Surrogate-model predictions

According to ML-predicted r2SCAN+rVV10, LiZn (111)/ZrS (001) has a work of separation W_sep of 0.76 J m⁻².

According to ML-predicted r2SCAN+rVV10, Zn (0001)/SrPd5 (11-21) has a work of separation W_sep of 2.89 J m⁻².

At the ML-predicted r2SCAN+rVV10 level, Fe2B (101)/PbS (100) (remark: this method failed a lab check: work of separation) shows a work of separation W_sep of 1.43 J m⁻².

At the ML-predicted r2SCAN+rVV10 level, P63/mmc Pt2B(0001) on Fm-3m Rh(111) shows a work of separation W_sep of 4.24 J m⁻².

According to ML-predicted r2SCAN+rVV10, CoGa (110)/ScNi2 (111) has a work of separation W_sep of 3.95 J m⁻².

At the ML-predicted r2SCAN+rVV10 level, TaO2 (110)/Nb5Te4 (110) shows a work of separation W_sep of 0.71 J m⁻².

According to ML-predicted r2SCAN+rVV10, HfH2 (101)/BiO2 (100) (remark: this method failed a lab check: work of separation) has a work of separation W_sep of 2.61 J m⁻².

At the ML-predicted r2SCAN+rVV10 level, Y4C5 (010)/V (111) shows a work of separation W_sep of 4.47 J m⁻².

At the ML-predicted r2SCAN+rVV10 level, RuO2 (101)/AuZn (110) shows a work of separation W_sep of 1.74 J m⁻².

According to ML-predicted r2SCAN+rVV10, Pm-3n W(110) on P63/mmc AgCoO2(10-10) (remark: this method failed a lab check: work of separation) has a work of separation W_sep of 2.95 J m⁻².

According to ML-predicted r2SCAN+rVV10, PtIn2 (111)/ZrTe3 (10-1) has a work of separation W_sep of 0.91 J m⁻².

According to ML-predicted r2SCAN+rVV10, the TiSi2 (111) (C49 structure)/CuPd (110) interface (remark: this method has passed no lab check, and failed one on pairs that react) has a work of separation W_sep of 3.47 J m⁻².

According to ML-predicted r2SCAN+rVV10, ZnSiAs2 (110)/InGaP2 (112) [zincblende (110)] has a work of separation W_sep of 1.8 J m⁻².

According to ML-predicted r2SCAN+rVV10, PtGe (011)/FePt (101) has a work of separation W_sep of 2.43 J m⁻².

At the ML-predicted r2SCAN+rVV10 level, Ti3SiC2 (0001)/DyH2 (111) shows a work of separation W_sep of 2.67 J m⁻².

According to ML-predicted r2SCAN+rVV10, R-3c LaCuO3(11-20) on P4/nmm SnO(001) (remark: this method failed a lab check: work of separation) has a work of separation W_sep of 1.22 J m⁻².

According to ML-predicted r2SCAN+rVV10, Os (0001)/NaLuS2 (10-14) (remark: this method failed a lab check: work of separation) has a work of separation W_sep of 1.32 J m⁻².

At the ML-predicted r2SCAN+rVV10 level, Ti5Si4 (101)/Pt2Ge (10-10) shows a work of separation W_sep of 4.23 J m⁻².

According to ML-predicted r2SCAN+rVV10, Zr2InN (10-10)/KSmS2 (10-14) (remark: this method failed a lab check: work of separation) has a work of separation W_sep of 0.7 J m⁻².

According to ML-predicted r2SCAN+rVV10, Ir(111) on C(110) (diamond structure) (remark: this method failed its lab check) has a work of separation W_sep of 4.67 J m⁻².

At the ML-predicted r2SCAN+rVV10 level, SrCl2 (110)/Ba2ZnSb2 (010) shows a work of separation W_sep of 0.41 J m⁻².

According to ML-predicted r2SCAN+rVV10, NdSe (100)/cubic GeTe (100) (remark: this method failed a lab check: work of separation) has a work of separation W_sep of 1.17 J m⁻².

At the ML-predicted r2SCAN+rVV10 level, HoTl (111)/6H SiC (0001)B (remark: this method failed a lab check: work of separation) shows a work of separation W_sep of 3.68 J m⁻².

At the ML-predicted r2SCAN+rVV10 level, PtGe (011)/Co2Si (100) shows a work of separation W_sep of 3.28 J m⁻².